Estimates for ideal, clean interfaces

At the ML-r²SCAN+rVV10 level, NiB (010) (Cmcm) grown on Ir2P (110) (Fm-3m) shows a work of separation (WoS) of 3.4 J m⁻². At the ML-r²SCAN+rVV10 level, InGaN2 (010) (Pmc2_1) [wurtzite (10-10)] grown on TaVO5 (100) (Pnma) shows a work of separation (WoS) of 0.6 J m⁻². According to ML-r²SCAN+rVV10, Pbcn Mo2C(010) on R-3 MgPdF6(01-12) (remark: this method failed a lab check: work of separation) has a work of separation (WoS) of 4.7 J m⁻². According to ML-r²SCAN+rVV10, NdMg2 (110) (Fd-3m) grown on CuAu (101) (P4/mmm) has a work of separation (WoS) of 2.5 J m⁻². At the ML-r²SCAN+rVV10 level, Ti2GaC (0001) (P6_3/mmc) grown on Ni3N (10-11) (P6_322) shows a work of separation (WoS) of 4.7 J m⁻². According to ML-r²SCAN+rVV10, CdF2 (110) (fluorite type) covered by Pd (001) (remark: this method failed a lab check: a work of adhesion's change between two substrates) has an interfacial cleavage energy of 1.2 J m⁻². At the ML-r²SCAN+rVV10 level, Co2MnSi (110) (Fm-3m) grown on ZnSe (110) (F-43m) (remark: this method failed a lab check: work of separation) shows a work of separation (WoS) of 1.5 J m⁻². According to ML-r²SCAN+rVV10, Ni2Si (001) (Pnma) grown on MnSb (10-10) (P6_3/mmc) has a work of separation (WoS) of 2.3 J m⁻².